compound; space group; theory; predicted bandgap energy [eV]
In3TeSe3; No. 11; ML-r2SCAN+rVV10; 0.0
Ga5In2; No. 12; ML-r²SCAN; 0.0
Mn2O3Cl; Pnma; ML-r2SCAN+U; 0.8
RuTeSe; No. 198; ML-r²SCAN; 0.5
SnGaPd4Sc2; No. 166; ML-r²SCAN; 0.0
Ga2Rh4NiNb; No. 123; ML-GGA-PBEsol; 0.0
Ru2AuAgSe5; No. 29; ML-r2SCAN+rVV10; 0.0
CdEu2(BO3)2; C2/m; ML-r²SCAN; 0.0